A fitted model's guesses for real and hypothetical materials (not simulated directly)

- O$_{4}$MoMg$_{5}$ (P4/mmm): ML-r2SCAN meta-GGA E 263 GPa
- ZnFe$_{3}$Ni$_{9}$Ru$_{3}$ (Immm): ML-r2SCAN meta-GGA E 250 GPa